The numbers that follow are not calculations or measurements: all are machine-learned estimates of what the specified method would give. Some random noise has been added.

If ML-predicted r2SCAN+rVV10 is used for the Ir(111)/Al-ended 312 MAX-type Ti3AlC2(0001) boundary decorated with O impurities at 1.1e15 cm⁻² (remark: this method has passed no lab check, and failed one on pairs that react), the resulting film-substrate work of separation (including relaxation, with the impurity remaining on the surface where it is more stable) is 3.5 J/m2.
For the binding energy (cost of moving the two defects far apart, all species neutral) for a single Cd atom replacing Sn and Ni at a site normally held by Sn in adjacent positions in the SnO2 lattice, the ML-predicted HSE06 value is 0.7 eV.
The best-site segregation energy for the Al_Ge substitutional defect at the interface that Ge(001) forms with La (fcc) (remark: an idealized interface), according to ML-predicted r2SCAN, is -0.63 eV.
Result for Mg(0001) deposited over C at 1.29 monolayer coverage on W-ended tungsten carbide-type WC(0001) (remark: this method has passed no lab check, and failed one on pairs that react), ML-predicted r2SCAN+rVV10 level, work of separation (relaxed separated slabs minus the joined interface, per unit area, with the impurity on its preferred side): 2.90 J/m².
Property: binding energy (energy released when two neutral defects form a neutral pair); system: substitutional Bi on the Y site directly beside the Y vacancy in bixbyite Y2O3; ML-predicted HSE06 value: 4.1 eV.
Using ML-predicted r2SCAN, we find that the bulk-to-interface segregation energy for Si at a site normally held by Ge at the interface that Ge(001) forms with amorphous Al0.8Y0.2O1.5 (remark: an idealized interface; a learned potential made the glass) is -2.03 eV.
For the dopant segregation energy (positive if the dopant prefers the semiconductor interior to every interface site) of the RhSi/Ge(001) heterointerface hosting interstitial Nb (remark: an idealized interface), ML-predicted r2SCAN yields about -3.3 eV.
Here the defect-pair binding energy (all species neutral, positive for attraction) for Sb on the Si sublattice in the first coordination shell of the C_i defect in SiGe, ordered as zinc blende (the real alloy is random) is given by ML-predicted HSE06 as 1.2 eV.
ML-predicted r2SCAN interfacial dopant segregation energy for a single Zn interstitial at an interface site in the ZrAg/Si(001) stack (remark: an idealized interface): -3.1 eV.
In ML-predicted r2SCAN, the work of separation (relaxed separated slabs minus the joined interface, per unit area, with the impurity on its preferred side) associated with YVO4(100) (zircon structure) covered first with N at an areal density of 3.4 nm^-2 and then with Au(111) (remark: not checked against measurements) is 0.13 J/m².
In this work, the relaxed work of separation (cost per unit area of detaching the film, with the impurity on the more favourable face) for an interface holding 1.1e15 atoms/cm² of Cl between Au(111) and B-ended aluminium diboride-type NbB2(0001) (remark: this method has passed no lab check, and failed one on pairs that react) at the ML-predicted r2SCAN+rVV10 level is 1.2 J/m².
Method: ML-predicted HSE06; property: pairwise binding energy; structure: zinc-blende AlAs containing the V_Al defect and Sc on the Al sublattice as nearest neighbours (remark: all defects neutral); value: about 0.1 eV.
For a system consisting of the Ag(111)/calcium hexaboride-type YB6(111) junction incorporating S at a dose of 6.9e14 cm^-2 (remark: not checked against measurements), the ML-predicted r2SCAN relaxed film-substrate work of separation is about 0.06 J/m².
Question: For the Pb(111)/CrB-type NbB(010) junction incorporating S at a coverage of 1 ML (remark: not checked against measurements), what is the relaxed work of separation (cost per unit area of detaching the film, with the impurity on the more favourable face) in ML-predicted r2SCAN? Answer: 0.4 J/m².
For one Si atom in place of a host O atom and P at a site normally held by Al in adjacent positions in the α-Al2O3 lattice, the ML-predicted HSE06 pair stabilization energy (energy saved by combining two neutral defects into a neutral complex) is 5.61 eV.
